Estimates from a network trained on simulations for real and hypothetical materials (not first-principles results):

When the (011) surface of Y3Ti2Al2Si (Cmcm) is calculated with ML-DFT (r2SCAN), the surface energy γ is 1.42 J/m2.
When sodium trivanadate (NaV₃O₈) (P2₁/m, monoclinic) is calculated with ML-r²SCAN+rVV10, the rigidity modulus is 30.2 GPa.